Estimates, from a fitted model

# ML-estimated Debye temperature [K]; ML-estimated thermal conductivity k [W/(m K)]; ML-estimated bulk modulus [GPa]
Eu2ZnSn2 intermetallic 210 3.11 42.5
Ba0.94Sm0.06Ge3Pt 280 21.8 86
Zr2Si2Pb 360 18.6 114
vanadium iridium oxide VIr2O 320 17.1 281
thulium scandium manganese silicide Tm0.25Sc0.75MnSi 440 3.98 113
LaBaRhO4 360 1.95 120
SbAu2 170 25.5 105
platinum gold phosphide PtAuP3 300 4.48 141
CrCoTe2O6 330 2.06 67
HoPtPb 210 11.8 114
Ni0.01Fe1.06Te 190 3.29 32.8
CeNiMg2 intermetallic 230 11.2 52
SrAg2SiSe4 180 0.499 44.6
Pt0.89Rh0.11 intermetallic 240 53 271
Mn3H8Pd2I2O10 (space group P21/c) 280 1.78 42.1
InBMo (space group Cmcm) 420 27.1 177
YbCdPd2 intermetallic 190 42.1 106
Ce0.78La0.22 intermetallic 130 8.0 22.0
Re4(Sb2S)3 (space group No. 216) 210 4.12 77
strontium nitride SrN4 310 2.64 41.3
zirconium lanthanum cobalt arsenide Zr5.9La0.1CoAs2 340 11.2 121
Ba0.8Sr0.2 intermetallic 110 10.0 9.8
terbium silver antimonide TbAgSb 230 2.61 69
KSm(IrO3)2 360 3.03 170
strontium copper antimonide Sr2Cu6Sb5 (space group No. 139) 230 25.0 64
niobium platinum telluride Nb4Pt3Te16 180 10.3 44.5
EuGd13 intermetallic (space group No. 226) 160 3.80 32.2
niobium molybdenum boride Nb0.12Mo0.88B2 780 53 286
Er2B3Pd (space group No. 194) 420 15.4 151
GeCrS3 (space group No. 148) 300 3.59 41.1
SiRu2O6 590 12.9 243
Zr0.17Ta0.83 intermetallic 240 21.9 170